Output of a DFT surrogate for real and hypothetical materials (not simulated directly)

| formula | theory | remark | formation energy [eV/atom] |
|---|---|---|---|
| amorphous strontium aluminum silicon oxide (Sr0.5Al0.27Si0.23O1.365) | ML-r2SCAN meta-GGA | a learned potential made the glass | -3.19 |
| amorphous Ti-doped SiO2 (13 cation % Ti) | ML-r2SCAN meta-GGA | a learned potential made the glass | -2.94 |
| amorphous tantalum silicon magnesium oxide (Ta0.42Si0.42Mg0.16O2.05) | ML-r2SCAN meta-GGA | a learned potential made the glass | -2.94 |
| a-As3Sb7 | ML-r²SCAN+D3 | a learned potential made the glass | -0.01 |
| a-As-Te-S-Ge (43 at.% Te, 6 at.% S and 2 at.% Ge, balance As) | ML-r²SCAN+D3 | a learned potential made the glass | 0.10 |
| a-SiAlON (32.1 at.% Si, 5.2 at.% Al, 43.9 at.% O and 18.8 at.% N) | ML-r2SCAN meta-GGA | a learned potential made the glass | -2.28 |
| a-Te-Si-Ge (19 at.% Si and 5 at.% Ge, balance Te) | ML-r²SCAN+D3 | a learned potential made the glass | 0.05 |
| amorphous yttrium aluminum titanium silicon oxide (Y0.38Al0.37Ti0.18Si0.07O1.625) | ML-r2SCAN meta-GGA | a learned potential made the glass | -3.37 |
| amorphous titanium aluminum lanthanum silicon oxide (Ti0.35Al0.35La0.17Si0.13O1.74) | ML-r2SCAN meta-GGA | a learned potential made the glass | -3.21 |
| amorphous magnesium tantalum oxide (Mg0.75Ta0.25O1.375) | ML-r2SCAN meta-GGA | a learned potential made the glass | -2.87 |
| a-S-Ge-Ga-As (31 at.% Ge, 17 at.% Ga and 3 at.% As, balance S) | ML-r²SCAN+D3 | a learned potential made the glass | -0.32 |
| amorphous As39Si8Sb11Se42 | ML-r²SCAN+D3 | a learned potential made the glass | -0.08 |
| a-Si-Sr-Ta-O (cation ratio Si:Sr:Ta = 82:13:5) | ML-r2SCAN meta-GGA | a learned potential made the glass | -2.98 |
| amorphous As96Ti4 oxynitride with 16% N | ML-r2SCAN meta-GGA | a learned potential made the glass | -1.59 |
| a-As-Se-Ge-Si (29 at.% Se, 16 at.% Ge and 16 at.% Si, balance As) | ML-r²SCAN+D3 | a learned potential made the glass | -0.06 |
| a-N-Te-S-Ge (24 at.% Te, 21 at.% S and 10 at.% Ge, balance N) | ML-r²SCAN+D3 | a learned potential made the glass | -0.40 |
| a-SrSiON (33.2 at.% Sr, 14.2 at.% Si, 34.7 at.% O and 17.9 at.% N) | ML-r2SCAN meta-GGA | a learned potential made the glass | -2.32 |
| a-S-Si-Ga (35 at.% Si and 12 at.% Ga, balance S) | ML-r²SCAN+D3 | a learned potential made the glass | -0.44 |
| amorphous Si69Al21Ti10 oxide | ML-r2SCAN meta-GGA | a learned potential made the glass | -2.97 |
| amorphous La55Al36Ta9 oxide | ML-r2SCAN meta-GGA | a learned potential made the glass | -3.42 |
| a-Se-Sb (32 at.% Sb, balance Se) | ML-r²SCAN+D3 | a learned potential made the glass | -0.12 |
| a-Te-Ge-Ta-S (29 at.% Ge, 29 at.% Ta and 8 at.% S, balance Te) | ML-r²SCAN+D3 | a learned potential made the glass | -0.57 |
| amorphous tellurium tantalum oxide (Te0.75Ta0.25O2.125) | ML-r2SCAN meta-GGA | a learned potential made the glass | -1.80 |
| amorphous Si83Y17 oxynitride with 36% N | ML-r2SCAN meta-GGA | a learned potential made the glass | -2.30 |